ML-DFT-r2SCAN gives Sc5Co2As in I4/mcm a predicted band gap of 0.0 eV. ML-DFT-r2SCAN gives the chromium tin oxide Cr₃SnO₆ in P2/m, no. 10 a predicted band gap of 1.1 eV.